Surrogate-model predictions

Li2Se (111) covered by Zr5Al3C (0001) | ML-r2SCAN+rVV10 (remark: this method failed a lab check: work of separation) | work of separation: 1.08 J/m2
film of In (101) on β-NaFeO2-structured MgSiN2 (100) | ML-r2SCAN+rVV10 (remark: this method failed its lab check) | work of separation: 1.28 J/m2
ScB2 (11-20) covered by LaNi2 (100) | ML-r2SCAN+rVV10 | work of separation: 3.49 J/m2
P63/mmc V2AlC(10-10) on R3c Ag3AsSe3(11-20) | ML-r2SCAN+rVV10 (remark: this method failed a lab check: work of separation) | work of separation: 1.33 J/m2
film of CoAl (110) on rock salt-structured SrO (001) | ML-r2SCAN+rVV10 (remark: this method failed a lab check: a work of adhesion's change between two substrates) | work of separation: 0.92 J/m2
Cs2TeBr6 (111) covered by SrZnF4 (112) | ML-r2SCAN+rVV10 | work of separation: 0.33 J/m2
TaTe4 (100) covered by Cr3Si (110) | ML-r2SCAN+rVV10 | work of separation: 2.75 J/m2
rhombohedral Ga2O3 (10-11) covered by SrCaSi (100) | ML-r2SCAN+rVV10 | work of separation: 2.37 J/m2
Pm-3m YbIn(111) on P6/mmm ThIr5(0001) | ML-r2SCAN+rVV10 | work of separation: 4.29 J/m2
P6222 NbGe2(10-11) on Fm-3m LiCl(100) | ML-r2SCAN+rVV10 (remark: this method failed a lab check: work of separation) | work of separation: 0.39 J/m2
Ge2Sb2Te5 (0001) covered by ThCl4 (100) | ML-r2SCAN+rVV10 | work of separation: 0.17 J/m2
C2/m Nb2Se(001) on Im-3m Fe(110) | ML-r2SCAN+rVV10 | work of separation: 2.43 J/m2
Pd (110) covered by Ni3Si (100) | ML-r2SCAN+rVV10 | work of separation: 4.18 J/m2
SrNbO3 (100) covered by SrPd2 (110) | ML-r2SCAN+rVV10 | work of separation: 1.99 J/m2
P63/mmc RhTe(10-10) on Fm-3m TaN(100) | ML-r2SCAN+rVV10 | work of separation: 1.27 J/m2
Sb2S3 (100) covered by IrO2 (100) | ML-r2SCAN+rVV10 (remark: this method failed a lab check: work of separation) | work of separation: 1.33 J/m2